Estimates, from a fitted model

# ML-estimated C44 [GPa]; ML-estimated thermal conductivity [W/mK]; ML-estimated isotropic shear modulus [GPa]
Ti(SO4)2 (P213, no. 198), 38 3.33 36.5
TaTiV, 39 15.5 40.0
HoAl10V2, 80 7.6 80
Ir3Ge, 100 6.0 106
RbSr3AlIn6O14, 53 2.17 55
Yb3Cu5, 25 39.1 23.5
Ni0.1Mo0.9, 100 23.0 107
NbSc2Si6, 100 26.4 101
Mo3.54Pb0.46, 90 20.8 91
F2, 1.7 2.33 3.52
LiAlS2, 34 10.4 23.4
Y0.75Fe2.175Ca0.081Mg0.069Al1.9Si3O12, 90 4.46 97
Sr0.9Ba0.1O (Fm-3m, no. 225), 53 3.44 54
Ti0.95P0.05 (P63/mmc, no. 194), 59 12.8 52
Mn0.98Zn0.0005Mg0.0095Ca0.01CO3, 44 3.95 47.8
W3Ge, 120 32.8 148